Estimates, from a fitted model

# ML-estimated volume per atom [Å³]; ML-estimated total thermal conductivity [W/mK]
LiZr2As3O12 14.5 3.77
Rb3SnHF8 17.1 1.03
Ca4Ti2PtO10 11.9 2.01
K5BiS3BrO3 26 0.68
TiPt7.98Zn0.02 14.9 34.5
Sr5GaRh2O11 13.7 1.48
Na2Ga3AsS8 23 1.33
FePd0.75Al0.25 13.6 44.3